crystal & space group & theory & ρλ [×10⁻¹⁶ Ω m²] \\
\hline
Mg2Pt2AgZn5 & P4/mbm & ML-r2SCAN & 14 \\
Sc12Ru6Zn & Im-3, cubic & ML-r2SCAN & 27 \\